formula	functional	remark	separation work [J/m^2]
Fm-3m CaF2(110) on Fm-3m PbSe(110)	ML-r2SCAN+rVV10	this method failed a lab check	0.41
Fm-3m LuN(100) on I-42d CuPN2(110), fit 3	ML-r2SCAN+rVV10	this method failed a lab check	1.53
Mg(0001)/TiO2(100) (P42/mnm) junction	ML-r2SCAN+rVV10	this method failed a lab check	1.32
CaZrO3(010)/AlN(11-20) junction	ML-r2SCAN+rVV10	this method failed a lab check	3.13